Surrogate-model predictions

TiO2 (I41/amd), vacancy-mediated selenium diffusion, anatase, on O's site, paired with a vacancy of O, charge 0 / ML-estimated r2SCAN / long-range migration barrier 2.77 eV
ZnSe (F-43m), As_Zn bound to a nearest-neighbour Zn vacancy [+1], zinc-blende / ML-estimated r2SCAN / migration enthalpy 2.15 eV
C, diffusing Fe interstitials in charge state +2, diamond-cubic / ML-estimated r2SCAN / long-range migration barrier 2.76 eV
GaAs (F-43m), Ag(Ga) diffusing via V(Ga) in the -5 charge state, zinc-blende / ML-estimated HSE06 / energy barrier for diffusion (excluding formation) 1.89 eV
fcc Al, substitutional Fe on the Al sublattice diffusing with a Al vacancy / estimated r2SCAN / rate-limiting migration barrier 1.04 eV
SnO2, interstitially diffusing C in the +2 charge state, rutile / surrogate r2SCAN / energy barrier for diffusion (excluding formation) 1.3 eV
monoclinic ZrO2, Cl_O with a neighbouring V_O in the -1 charge state / ML-predicted HSE06 / migration barrier 2.99 eV
HfO2 (Pca21), Ru on interstitial sites, q = 0, polar orthorhombic / surrogate r2SCAN / migration barrier 1.84 eV